compound	symmetry	case	method	remark	result
In0.3125Ga0.6875Sb/CdS0.9375Te0.0625 on InP0.625Sb0.375(001)	-	-	ML-HSE06 + spin-orbit coupling	this method failed a lab check	electron barrier from the first layer into the second -0.41 eV
amorphous As45Sb41Al14 oxide	-	-	ML-r2SCAN+rVV10	a learned potential made the glass	formation energy -1.68 eV/atom
Y₅GaCuSb₅	P4/mmm, #123	-	ML-r²SCAN	-	bulk modulus 67 GPa
interface of potassium tantalate with strontium zirconate (substrate: SrTiO₃(001))	-	-	an ML model of a dielectric-dependent hybrid + spin-orbit coupling	this method failed a lab check	hole barrier from the first layer into the second 0.14 eV
cubic yttrium phosphide (100) on a monoclinic Ni₃Sn₄(100) substrate	-	-	ML-r2SCAN+rVV10	this method failed a lab check	work of separation 1.96 J/m²
TiZnBAuS2O11	C2/m	-	ML-r²SCAN	-	electron effective mass 7.4 m_e
HfOBrH	P2₁/m, #11	temperature: 300	ML-r2SCAN+rVV10	-	mean lattice thermal conductivity with one isotope of each element at 300 K by the Boltzmann equation in r2SCAN 9.9 W/(m K)
ScC	P6̄2m, #189	scandium vacancy migration, path: the easiest	ML-r2SCAN on a learned potential's paths	-	migration barrier 1.70 eV
iron(110) in contact with tantalum pentoxide (111) (B-type pentoxide structure)	-	-	ML-r2SCAN+rVV10	this method failed a lab check	work of separation 1.63 J/m²
interface of Si₁₋ₓGeₓ (x = 0.3125) with Si₁₋ₓGeₓ (x = 0.1875) (substrate: Ge(001))	-	-	ML-HSE06 + spin-orbit coupling	this method failed a lab check	hole barrier from the first layer into the second 0.05 eV
amorphous Si₀.₇₄Hf₀.₂₆O₀.₈₆N₀.₇₆	-	-	ML-r2SCAN+rVV10	a learned potential made the glass	density 4.64 g/cm³
Sc2MnSn2	I41/amd	-	ML-r²SCAN	-	plasma frequency 1.68 eV
RhSi₃P₃	P1, #1	bismuth dopant on a silicon site (Bi_Si), in the growth that favours it most	ML-r2SCAN with HSE06 band edges	further charges may be stable	formation energy with Fermi level in mid gap 2.06 eV
Pt(001) on Ca-ended CaZrO3(010) (orthorhombic perovskite structure)	-	-	ML-r2SCAN+rVV10 with HSE06 band edges	-	electron barrier 2.54 eV
rhombohedral scandium chloride (0001) with a tetragonal tin monoxide (001) overlayer	-	-	ML-r2SCAN+rVV10 with HSE06 band edges	-	valence offset (film less substrate) 4.38 eV
K₂Nb₂S₆	Immm, #71	-	ML-r2SCAN+rVV10	without LO-TO splitting	highest zone-center phonon 456 cm-1